Predictions of a model fitted to DFT for known or invented materials

ML-r²SCAN+rVV10 predicts that amorphous Si0.73N0.22Ni0.05 (2.618 g/cc) (remark: a learned potential made the glass) has a formation energy E_f of -0.2 eV/atom.
ML-r²SCAN+rVV10 gives Pt(111) bonded to MoSi-terminated Mo3Si(001) (remark: this method failed a lab check) an interface separation energy of 4.7 J m-2.
ML-HSE06 gives ReTa8CsC3N4 in P1 a predicted bandgap of 0.0 eV.
ML-r²SCAN+rVV10 gives cubic Ge(110) on anti-ThCr2Si2-type Gd2BiO2(101) (remark: this method failed a lab check) a work of separation per unit area of 1.1 J m-2.
ML-HSE06 + spin-orbit coupling gives the interface of GaSb0.625As0.375 with AlSb0.75As0.25 on a (001) Al0.0625Ga0.9375Sb substrate (remark: this method failed a lab check) a conduction band offset of AlAs0.25Sb0.75 with respect to GaAs0.375Sb0.625 of 0.7 eV.
ML-r²SCAN+rVV10 with HSE06 band edges predicts that orthorhombic BiTaO4(010) contacted by rhombohedral PtTe(0001) (remark: this method failed a lab check) has a Schottky barrier height for electrons of 2.9 eV.
ML-r²SCAN predicts that V3Al4O9 in P-1 (remark: without LO-TO splitting) has a highest optical phonon frequency at Γ of 734 cm⁻¹.
ML-r²SCAN+rVV10 predicts that Tl(0001) on Si-ended W5Si3(110) (W5Si3 structure) (remark: this method failed a lab check) has an interface separation energy of 1.2 J m-2.
an ML model of a calculation of effective masses (r²SCAN on HSE06's structure, without spin-orbit coupling) predicts that BaLaSbO5 in P-1 has a mean hole effective mass m_h* of 4 m₀.
ML-r²SCAN gives the Cd2SeTe(001)/PtGe interface an interface energy per unit area of 0.8 J m-2.
ML-r²SCAN+rVV10 with HSE06 band edges predicts that a La antisite on the Ga site in GaLaAg2Te4 in R-3c (under the most favorable growth conditions for the defect) (remark: further charges may be stable) has an energy of defect formation with the Fermi level at the gap centre of 1.5 eV.
ML-r²SCAN gives Ba3GeBr2(100) surface in C2/m an E_surf of 0.3 J m-2.
ML-r²SCAN+rVV10 gives Sn3Ba3Li(53-3) surface in C2/m an electron work function of 2.7 eV.
ML-r²SCAN predicts that Ga in dilute solid solution in simple hexagonal Sn has a solution energy relative to the elemental solute of 0.3 eV.
ML-HSE06 gives Sn2CsKBr6 in R3 a predicted bandgap of 2.2 eV.
ML-r²SCAN+rVV10 with HSE06 band edges predicts that Pnma BiF3(101) on Fm-3m PbF2(110) has a valence band offset of BiF3 with respect to PbF2 of -1.1 eV.
ML-r²SCAN gives Fe4Pt3Ir(10-11) surface in P-3m1 an electron work function of 4.6 eV.
ML-r²SCAN gives V5Zn2Ni3Ge2Ir2 in I-4m2 a ħω_p of 1.9 eV.
ML-r²SCAN+rVV10 with HSE06 band edges gives I41md NbP(101) on P21/m ZrSe3(001) (remark: this method failed a lab check) a Schottky barrier height for electrons of 0.2 eV.
ML-r²SCAN predicts that Bi2PH3O3(011) surface in P-1 has an E_vac − E_VBM of 5.3 eV.
ML-r²SCAN+U gives a neutral O vacancy in Bi4Ti3O12 in P2 (O-rich) an energy of formation of 3.9 eV.
ML-r²SCAN+rVV10 gives Ag(001) bonded to Mo-terminated Mo3Si(110) (remark: this method failed a lab check) an interface separation energy of 2.8 J m-2.
ML-r²SCAN gives Al2SrGeO6(110) surface in P2_1/c an E_vac − E_VBM of 6.6 eV.
ML-r²SCAN+rVV10 with HSE06 band edges predicts that cubic KMgF3(110) on top of cubic PbS(100) has a valence band offset of KMgF3 with respect to PbS of -6.0 eV.